Crystal & Functional & Remark & Conduction band offset (GaAs0.875Sb0.125 relative to InAs0.6875P0.3125) [eV] \\
\hline
InAs0.6875P0.3125/GaAs0.875Sb0.125 heterojunction grown on In0.1875Ga0.8125P(110) & ML-HSE06+SOC & this method failed a lab check & 0.63 \\